Estimates from a network trained on simulations for possibly hypothetical materials (not calculations).

Crystal, Method, Areal energy density of the interface [J m⁻²]
RhIn on Ga2AsSb(001), ML-r²SCAN, 0.61
Ca₅Si₃ on diamond (110), ML-r²SCAN, 3.78
IrO₂ on Cd₂SeTe (001), ML-r²SCAN, -0.13
WC on GaAs (100), ML-r²SCAN, 2.70
CaGe₂ on InGaAs₂ (001), ML-r²SCAN, -0.40
MoIr on GaN (0001̄), ML-r²SCAN, 2.08
Sn on 6H-SiC(0001), ML-r²SCAN, 1.60
ZrSi2 on InGaAs2(110), ML-r²SCAN, 0.43
VB₂ on AlGaAs₂ (110), ML-r²SCAN, 1.68
Nb₂AlC on O-terminated diamond (100), ML-r²SCAN, -4.43
"NiZn on Si(001), with segregated H", ML-r²SCAN, 0.35
TiAl on 3C-SiC(110), ML-r²SCAN, 1.66
Hf on InGaP₂ (001), ML-r²SCAN, -1.38
Ti3Pd5 on InAlAs2(001), ML-r²SCAN, 0.38
NbAu₂ on AlN (101̄0), ML-r²SCAN, 2.01
Ta₂Ni on O-terminated diamond (111), ML-r²SCAN, -4.79